Surrogate-model predictions

ML-predicted r2SCAN+rVV10 predicts that YB4(100) (P4/mbm) on top of NbSe2(0001) (P63/mmc) has a W_sep of 1.44 J/m2.

ML-predicted r2SCAN+rVV10 predicts that Hf3Te2(001) (I4/mmm) on top of TmTl(100) (Pm-3m) has a W_sep of 1.68 J/m2.

ML-predicted r2SCAN+rVV10 gives BaBiO3(10-1) (C2/m) on top of AgAlTe2(110) (I-42d) a W_sep of 1.55 J/m2.

ML-predicted r2SCAN+rVV10 gives TaAs(103) (I41md) on top of NbAs(001) (I41md) a W_sep of 3.57 J/m2.

ML-predicted r2SCAN+rVV10 predicts that I-42d MgGeP2(001) on P-62m CaP(10-10) has a W_sep of 1.52 J/m2.

ML-predicted r2SCAN+rVV10 gives P-31m Ta2N(0001) on P63/mmc Ti2GaC(0001) a W_sep of 6.31 J/m2.

ML-predicted r2SCAN+rVV10 gives Nb2GaC(0001) (P63/mmc) on top of Nb(111) (Im-3m) a W_sep of 4.22 J/m2.

ML-predicted r2SCAN+rVV10 gives Co(0001) (P63/mmc) on top of Hf(10-10) (P63/mmc) a W_sep of 4.21 J/m2.

ML-predicted r2SCAN+rVV10 gives Os(10-10) (P63/mmc) on top of TaB(111) (Cmcm) a W_sep of 5.88 J/m2.

ML-predicted r2SCAN+rVV10 predicts that Be(0001) (P63/mmc) on top of BaO2(001) (I4/mmm) (remark: this method failed a lab check: work of separation) has a W_sep of 0.82 J/m2.

ML-predicted r2SCAN+rVV10 gives Si(100) (Fd-3m) on top of CaHCl(001) (P4/nmm) a W_sep of 0.38 J/m2.

ML-predicted r2SCAN+rVV10 gives PtSi(100) (Pnma) on top of RbHoS2(11-20) (R-3m) (remark: this method failed a lab check: work of separation) a W_sep of 1.34 J/m2.

ML-predicted r2SCAN+rVV10 predicts that Fm-3m MgSe(100) on Fm-3m KCl(100) has a W_sep of 0.25 J/m2.

ML-predicted r2SCAN+rVV10 gives ThP(100) (Fm-3m) on top of NaBr(100) (Fm-3m) (remark: this method failed a lab check: work of separation) a W_sep of 0.85 J/m2.

ML-predicted r2SCAN+rVV10 predicts that TiAl(101)/TaB(101) (remark: this method has passed no lab check, and failed one on pairs that react) has a W_sep of 4 J/m2.

ML-predicted r2SCAN+rVV10 predicts that Pt3Sn(111)/MoN-ended MoN(11−20) (remark: this method has passed no lab check, and failed one on pairs that react) has a W_sep of 2.9 J/m2.

ML-predicted r2SCAN+rVV10 predicts that La(111)/InTaO4(−111) (remark: this method failed a lab check: a work of adhesion's change between two substrates) has a W_sep of 2.91 J/m2.

ML-predicted r2SCAN+rVV10 gives Ga3PO7(11-20) (R3m) on top of GdNbO4(110) (C2/c) a W_sep of 1.89 J/m2.

ML-predicted r2SCAN+rVV10 predicts that P3121 GaAsO4(0001) on Fddd Ag2SO4(001) has a W_sep of 1.16 J/m2.

ML-predicted r2SCAN+rVV10 gives TiC(100) (Fm-3m) on top of V3Ge(110) (Pm-3n) a W_sep of 4.05 J/m2.

ML-predicted r2SCAN+rVV10 predicts that P4/mmm FePt(001) on Ia-3 In2O3(100) (remark: this method failed a lab check: work of separation) has a W_sep of 1.61 J/m2.

ML-predicted r2SCAN+rVV10 predicts that CuSbS2(001) (Pnma) on top of InAs(100) (F-43m) has a W_sep of 0.59 J/m2.

ML-predicted r2SCAN+rVV10 predicts that Fm-3m Cu(111) on Pm-3m ScPt3(110) has a W_sep of 3.72 J/m2.

ML-predicted r2SCAN+rVV10 predicts that LaZn5(0001) (P6/mmm) on top of La4Ti3O12(0001) (R-3) (remark: this method failed a lab check: work of separation) has a W_sep of 1.45 J/m2.

ML-predicted r2SCAN+rVV10 predicts that Pm-3m LaZn(100) on P4/nmm SrHBr(001) (remark: this method failed a lab check: work of separation) has a W_sep of 0.4 J/m2.

ML-predicted r2SCAN+rVV10 gives Hf3Te2(001) (I4/mmm) on top of TiC(100) (Fm-3m) a W_sep of 0.43 J/m2.

ML-predicted r2SCAN+rVV10 gives Zr2Ni(110) (I4/mcm) on top of ZrNi3(0001) (P63/mmc) a W_sep of 4.6 J/m2.

ML-predicted r2SCAN+rVV10 predicts that KLuS2(10-14) (R-3m) on top of BaAgP(11-20) (P63/mmc) has a W_sep of 0.7 J/m2.

ML-predicted r2SCAN+rVV10 gives Pm-3m Cu3Au(111) on P4/mmm CoPt(100) a W_sep of 3.19 J/m2.

ML-predicted r2SCAN+rVV10 gives Ir3Ge7(100) (Im-3m) on top of MoB(001) (I41/amd) a W_sep of 2.54 J/m2.

ML-predicted r2SCAN+rVV10 gives La(0001) (P63/mmc) on top of CuAlSe2(101) (I-42d) (remark: this method failed a lab check: work of separation) a W_sep of 1.73 J/m2.

ML-predicted r2SCAN+rVV10 predicts that W(110) (Im-3m) on top of NdPt2(110) (Fd-3m) has a W_sep of 4.17 J/m2.